To the reader: each result here is what a machine-learned model estimates the named functional would give, not a calculation or measurement. Some random noise has been added.

The ML-r2SCAN+rVV10 value of the impurity-modified work of separation for TiN(001)/Mo-ended Mo2B(001) (CuAl2 structure) with 8.2 atoms/nm² of Mn between film and substrate (remark: this method has passed no lab check, and failed one on pairs that react) is about 3.71 J/m2.
Using ML-HSE06, we find that the pair stabilization energy (energy saved by combining two neutral defects into a neutral complex) for the W_Si substitutional defect next to the Ga_Si substitutional defect in Si is 0.1 eV.
The pair binding energy (neutral charge states, negative if unbound) obtained with ML-HSE06 for interstitial B and the Ag_i defect in adjacent positions in the bulk 2H-WSe2 lattice is 0.4 eV.
The ML-r2SCAN data give the relaxed interfacial work of separation for a film of Rh(111) on Hf-ended SrHfO3(101) (orthorhombic perovskite structure) with F at a coverage of 0.52 ML at the interface (remark: not checked against measurements) as 1.6 J/m².
For the HfIr3 (relaxed from COD 1522740)/SiGe(110) interface with Sb occupying one Si site (remark: an idealized interface), the ML-r2SCAN segregation energy (best interface site versus semiconductor bulk, negative values favour pile-up) is -0.80 eV.
The ML-HSE06 prediction for the sequential binding energy (energy with which the preformed neutral cluster holds one further neutral interstitial) of interstitial Ag held at a vacant site bordered by three S in substitutional positions in silicon is about 2.9 eV.
For Ir(111) on TiN(110) (rock salt structure) with F at an areal density of 7.9 nm^-2 between them (remark: not checked against measurements), the ML-r2SCAN impurity-modified work of separation is 0.0 J/m².
Evaluating the defect binding energy (pair and separate parts all uncharged, positive means bound) for F substituting for Ge directly beside Zn at a site normally held by Ge in SiGe with ML-HSE06 gives 1.3 eV.
For the binding energy (neutral pair relative to its separate neutral parts, positive if bound) for the 1NN complex of the P_O substitutional defect with the Fe interstitial in anatase TiO2, the ML-HSE06 value is about 2.1 eV.
